Output of a DFT surrogate:

titanium manganese germanide TiMn6Ge6 (C2/m) by ML-PBEsol => bulk resistivity at room temperature 102 uOhm cm
Ba-Pt compound Ba2Pt (Pnma) by ML-r2SCAN => bulk resistivity at room temperature 61 uOhm cm
ordered Hf0.5Ti0.5Ge (R-3m) by ML-PBEsol + spin-orbit coupling => bulk resistivity at room temperature 26.6 uOhm cm
titanium telluride Ti3Te4 (P6_3/m) by ML-PBEsol => bulk resistivity at room temperature 121 uOhm cm
K-Ca-Ag-Au compound KCaAg8Au2 (Pmmm) by ML-r2SCAN => bulk resistivity at room temperature 8.1 uOhm cm
Au-Ga compound Au4Ga3 (I-43d) by ML-r2SCAN => bulk resistivity at room temperature 32.7 uOhm cm
palladium phosphide Pd16P7 (I-43m) by ML-r2SCAN => bulk resistivity at room temperature 119 uOhm cm
BaY28Sn7Te22Se2 (P-6m2) by ML-r2SCAN => bulk resistivity at room temperature 52 uOhm cm
Y3Cr7Te8S4 (R3m) by ML-r2SCAN => bulk resistivity at room temperature 173 uOhm cm
YNi12 (C2/m) by ML-r2SCAN => bulk resistivity at room temperature 10.3 uOhm cm
molybdenum chromium arsenide MoCrAs4 (Cm) by ML-PBEsol + spin-orbit coupling => bulk resistivity at room temperature 90 uOhm cm
P3Ge (P-4m2) by ML-PBEsol + spin-orbit coupling => bulk resistivity at room temperature 24.0 uOhm cm
strontium copper silver nitride Sr2CuAgN (P4/mmm) by ML-r2SCAN => bulk resistivity at room temperature 21.8 uOhm cm
Y-Ni-Ir compound Y2Ni3Ir (R-3m) by ML-r2SCAN => bulk resistivity at room temperature 33.9 uOhm cm
strontium indium silicide Sr3In2Si2 (R3m) by ML-r2SCAN => bulk resistivity at room temperature 81 uOhm cm
Nb5Ru4B (P-1) by ML-PBEsol => bulk resistivity at room temperature 91 uOhm cm
Nb2SiC (P6_3/mmc) by ML-PBEsol => bulk resistivity at room temperature 20.2 uOhm cm
Sc2WOs4IrB2 (P4/mbm) by ML-PBEsol => bulk resistivity at room temperature 44.1 uOhm cm
Rh4Sm3Sn4 (Immm) by ML-r2SCAN => bulk resistivity at room temperature 61 uOhm cm
vanadium iridium nitride V2IrN (R-3m) by ML-r2SCAN => bulk resistivity at room temperature 20.3 uOhm cm
titanium cadmium carbide Ti5Cd4C3 (R-3m) by ML-r2SCAN => bulk resistivity at room temperature 15.8 uOhm cm
scandium oxide ScO (I4_1/amd) by ML-r2SCAN => bulk resistivity at room temperature 34.9 uOhm cm
Gd5Si9Ir5S6 (I4mm) by ML-PBEsol => bulk resistivity at room temperature 67 uOhm cm
ordered HoGe0.25Si0.75 (Pm-3m) by ML-r2SCAN => bulk resistivity at room temperature 27.6 uOhm cm